{"formula": "La3O11TaTi2", "sg": "#26", "xc": "ML-HSE06", "clamped-ion dielectric permittivity ε(∞)": 4.64}
{"formula": "Sr4As6O19", "sg": "I23", "xc": "ML-r2SCAN", "clamped-ion dielectric permittivity ε(∞)": 3.41}
{"formula": "Ca3Al8OsO16", "sg": "P1", "xc": "ML-r2SCAN", "ion-clamped dielectric constant (r²SCAN)": 3.14}
{"formula": "Ca5HN3", "sg": "#193", "xc": "ML-HSE06", "clamped-ion dielectric permittivity ε(∞)": 5.59}
{"formula": "GeO6Zr2", "sg": "#111", "xc": "ML-HSE06, on the structure from r2SCAN", "high-frequency dielectric constant (HSE06)": 4.33}
{"formula": "La2ThS5", "sg": "Pnma", "xc": "ML-r2SCAN", "clamped-ion dielectric permittivity ε(∞)": 7.06}
{"formula": "CuO7Si2Zr", "sg": "#2", "xc": "ML-PBEsol+U", "clamped-ion dielectric permittivity ε(∞)": 3.80}
{"formula": "ErO6Ra2Sb", "sg": "#225", "xc": "ML-r2SCAN", "clamped-ion dielectric permittivity ε(∞)": 4.05}